Surrogate-model predictions

Crystal & Method & Remark & Result \\
\hline
cubic niobium(100)/tetragonal mercuric iodide (001) interface & ML-predicted r2SCAN+rVV10 & this method failed a lab check: work of separation & work per unit area to separate the interface into two free surfaces 2.18 J/m2 \\
orthorhombic TaNi$_3$(001)/orthorhombic copper diselenide (001) interface & ML-predicted r2SCAN+rVV10 & - & work per unit area to separate the interface into two free surfaces 2.9 J/m2 \\
cubic SnF$_3$(100)/cubic cesium lead bromide (100) interface & ML-predicted r2SCAN+rVV10 & - & work per unit area to separate the interface into two free surfaces 0.37 J/m2 \\
cubic lutetium nitride (100)/cubic Bi$_{12}$GeO$_{20}$(100) interface & ML-predicted r2SCAN+rVV10 & - & work per unit area to separate the interface into two free surfaces 1.25 J/m2 \\
rhombohedral boron(10-11)/hexagonal molybdenum disulfide (0001) interface & ML-predicted r2SCAN+rVV10 & - & work per unit area to separate the interface into two free surfaces 1.2 J/m2 \\
cubic gold(110)/hexagonal ThNi$_2$(0001) interface & ML-predicted r2SCAN+rVV10 & - & work per unit area to separate the interface into two free surfaces 3.12 J/m2 \\
cubic YZn(111)/cubic lithium(110) interface & ML-predicted r2SCAN+rVV10 & - & work per unit area to separate the interface into two free surfaces 1.57 J/m2 \\
trigonal strontium metaantimonate (10-11)/rhombohedral magnesium titanate (01-12) interface & ML-predicted r2SCAN+rVV10 & - & work per unit area to separate the interface into two free surfaces 0.98 J/m2 \\
P2/c InTaO4(010) on R-3c TeO3(01-12) & ML-predicted r2SCAN+rVV10 & - & work per unit area to separate the interface into two free surfaces 1.86 J/m2 \\
hexagonal AuSn(0001)/trigonal samarium oxysulfide (0001) interface & ML-predicted r2SCAN+rVV10 & this method failed a lab check: work of separation & work per unit area to separate the interface into two free surfaces 0.78 J/m2 \\
cubic platinum(111)/orthorhombic trinickel boride (001) interface & ML-predicted r2SCAN+rVV10 & - & work per unit area to separate the interface into two free surfaces 4.7 J/m2 \\
tetragonal Hf$_5$Te$_4$(110)/cubic radium(110) interface & ML-predicted r2SCAN+rVV10 & - & work per unit area to separate the interface into two free surfaces 0.83 J/m2 \\
hexagonal vanadium aluminum carbide (0001)/cubic potassium(111) interface & ML-predicted r2SCAN+rVV10 & - & work per unit area to separate the interface into two free surfaces 1.18 J/m2 \\
film of lithium(110) on trigonal boria-structured boron oxide (01−11) & ML-predicted r2SCAN+rVV10 & this method failed a lab check: a work of adhesion's change between two substrates & reversible work per unit area to separate the interface into two free surfaces 1 J/m2 \\
cubic NbRh$_3$(110)/hexagonal tungsten carbide (10-10) interface & ML-predicted r2SCAN+rVV10 & - & work per unit area to separate the interface into two free surfaces 4.81 J/m2 \\
hexagonal titanium silicon carbide (0001)/trigonal thulium oxysulfide (0001) interface & ML-predicted r2SCAN+rVV10 & this method failed a lab check: work of separation & work per unit area to separate the interface into two free surfaces 2.71 J/m2 \\
cubic scandium monoselenide (100)/cubic Sr$_3$SnO(100) interface & ML-predicted r2SCAN+rVV10 & - & work per unit area to separate the interface into two free surfaces 0.8 J/m2 \\
hexagonal palladium monotelluride (10-10)/cubic gallium arsenide (110) interface & ML-predicted r2SCAN+rVV10 & this method failed a lab check: work of separation & work per unit area to separate the interface into two free surfaces 0.96 J/m2 \\
film of beryllium(0001) on fluorite-structured strontium fluoride (110) & ML-predicted r2SCAN+rVV10 & this method failed a lab check: a work of adhesion's change between two substrates & reversible work per unit area to separate the interface into two free surfaces 0.31 J/m2 \\
cubic MgAu(110)/hexagonal cadmium sulfide (11-20) interface & ML-predicted r2SCAN+rVV10 & this method failed a lab check: work of separation & work per unit area to separate the interface into two free surfaces 0.92 J/m2 \\
trigonal Ba$_5$Nb$_4$O$_{15}$(0001)/trigonal tin diselenide (0001) interface & ML-predicted r2SCAN+rVV10 & - & work per unit area to separate the interface into two free surfaces 0.35 J/m2 \\
hexagonal cadmium sulfide (10-10)/tetragonal calcium peroxide (001) interface & ML-predicted r2SCAN+rVV10 & - & work per unit area to separate the interface into two free surfaces 0.4 J/m2 \\
I41/amd Mo2N(100) on Pmmn Cu3Al(001) & ML-predicted r2SCAN+rVV10 & - & work per unit area to separate the interface into two free surfaces 2.91 J/m2 \\
Pnma IrSi(010) on P4/mmm MnPd(101) & ML-predicted r2SCAN+rVV10 & - & work per unit area to separate the interface into two free surfaces 3.21 J/m2 \\
Pnma GdGaO3(001) on R-3m KLaO2(10-14) & ML-predicted r2SCAN+rVV10 & - & work per unit area to separate the interface into two free surfaces 1.11 J/m2 \\
cubic copper(110)/hexagonal cadmium(10-11) interface & ML-predicted r2SCAN+rVV10 & - & work per unit area to separate the interface into two free surfaces 2.41 J/m2 \\
orthorhombic AuSn$_4$(010)/cubic Sc$_3$InN(110) interface & ML-predicted r2SCAN+rVV10 & - & work per unit area to separate the interface into two free surfaces 2.03 J/m2 \\
Os(0001) on C-ended Ti3AlC(111) (antiperovskite structure) & ML-predicted r2SCAN+rVV10 & this method has passed no lab check, and failed one on pairs that react & reversible work per unit area to separate the interface into two free surfaces 5.76 J/m2 \\
rhombohedral strontium orthovanadate (0001)/rhombohedral antimony telluride (0001) interface & ML-predicted r2SCAN+rVV10 & - & work per unit area to separate the interface into two free surfaces 0.31 J/m2 \\
tetragonal dihafnium silicide (001)/cubic SrHg(100) interface & ML-predicted r2SCAN+rVV10 & - & work per unit area to separate the interface into two free surfaces 2.41 J/m2 \\
hexagonal vanadium diboride (10-11)/tetragonal dimolybdenum nitride (100) interface & ML-predicted r2SCAN+rVV10 & - & work per unit area to separate the interface into two free surfaces 3.15 J/m2 \\
trigonal tantalum hemicarbide (01-11)/tetragonal lanthanum fluorosulfide (001) interface & ML-predicted r2SCAN+rVV10 & this method failed a lab check: work of separation & work per unit area to separate the interface into two free surfaces 1.42 J/m2 \\